Estimates, from a fitted model

For each compound: ML-estimated lattice thermal conductivity [W/m·K]; ML-estimated bulk modulus [gigapascals]; ML-estimated formation enthalpy [eV/at.]; ML-estimated highest phonon frequency [cm-1]; ML-estimated total thermal conductivity [W/(m K)]
Nb3Sn2As4: 5.1, 114, -0.52, 290, 5.6
Sb0.75Bi3.25Te3: 0.64, 40.5, -0.17, 138, 0.63
Cu0.38Ag0.62GaSe2: 1.35, 57, -0.54, 256, 1.23
CsBeSb: 2.87, 26.4, -0.31, 539, 3.67
Nd2Ag3SbP2S12: 0.67, 40.8, -0.8, 533, 0.55
BaLiSbTe3: 0.54, 25.5, -1.0, 270, 0.58
Fe0.9Cr0.1Sb2: 2.68, 89, -0.08, 272, 2.81
KMg7Ba3Sb7: 2.41, 33.1, -0.8, 259, 2.45
ZrNiBi: 4.40, 110, -0.48, 225, 12.2
CaNi1.95S1.96Te0.04: 3.97, 87, -1.0, 358, 10.0
Ag0.01Cu0.99CdInSe3: 2.14, 54, -0.57, 226, 1.61
BiCoNi: 3.20, 102, 0.07, 243, 12.7
Pr2Al5Sn: 3.54, 70, -0.57, 326, 16.1
Cs2ZnSiTe4: 0.55, 14.4, -0.79, 382, 0.69
K3AlSb2: 0.66, 17.7, -0.54, 344, 1.12
FeSi0.85Ga0.15: 10.4, 203, -0.35, 451, 23.1